Machine-learning estimates, not calculations

P21/m Nb2Se3 (10-1)/F-43m CuBr (110) stack by estimated r2SCAN+rVV10 (remark: this method failed a lab check: work of separation) => work of separation 0.3 J/m²
P63/mmc GaS (0001)/I4/mmm Ba2ZnN2 (101) stack by estimated r2SCAN+rVV10 => work of separation 0.4 J/m²
P63/mmc CuAlO2 (10-10)/P4/nmm WO3 (001) stack by estimated r2SCAN+rVV10 => work of separation 0.5 J/m²
R3m GeTe (11-20)/P212121 BaSiO3 (001) stack by estimated r2SCAN+rVV10 => work of separation 0.5 J/m²
C2/m Ni3Sn4 (20-1)/Cmcm NbB (001) stack by estimated r2SCAN+rVV10 => work of separation 3.3 J/m²
Fm-3m TaC (100)/P4/nmm CaHI (001) stack by estimated r2SCAN+rVV10 (remark: this method failed a lab check: work of separation) => work of separation 0.4 J/m²
Cmcm VB(001) on Im-3m W(100) by estimated r2SCAN+rVV10 => work of separation 5.9 J/m²
Fm-3m Al (111)/Pm-3m LuPd (110) stack by estimated r2SCAN+rVV10 => work of separation 2.3 J/m²
Imma BaAg2 (011)/I41/a HfGeO4 (112) stack by estimated r2SCAN+rVV10 (remark: this method failed a lab check: work of separation) => work of separation 1.7 J/m²
Pnma PtSi (101)/I4/mmm Bi2O2Se (101) stack by estimated r2SCAN+rVV10 (remark: this method failed a lab check: work of separation) => work of separation 0.9 J/m²
Pm-3m TbZn (110)/P63/mmc WB2 (0001) stack by estimated r2SCAN+rVV10 => work of separation 3.6 J/m²
Pm-3m ThTe (110)/Fm-3m ZrN (100) stack by estimated r2SCAN+rVV10 => work of separation 1.4 J/m²
I4/mmm WSi2 (001)/P63/mmc Tc (10-10) stack by estimated r2SCAN+rVV10 => work of separation 4.7 J/m²
Pm-3m ScRh3 (110)/Pm-3m PrHg (110) stack by estimated r2SCAN+rVV10 => work of separation 3.8 J/m²
P63/mmc MnSb(10-11) on R-3m SrNiF6(11-20) by estimated r2SCAN+rVV10 (remark: this method failed a lab check: work of separation) => work of separation 2.5 J/m²
R-3m Al4C3 (0001)/R-3m TlBiTe2 (0001) stack by estimated r2SCAN+rVV10 => work of separation 0.4 J/m²
P21/m ZrS3 (001)/F-43m TaRuSb (110) stack by estimated r2SCAN+rVV10 => work of separation 1.5 J/m²
Fm-3m Co2MnSn (110)/Im-3m Fe (100) stack by estimated r2SCAN+rVV10 => work of separation 4.1 J/m²
P63/mmc Ti(10-10) on P-6m2 ZrTe(11-20) by estimated r2SCAN+rVV10 => work of separation 2.7 J/m²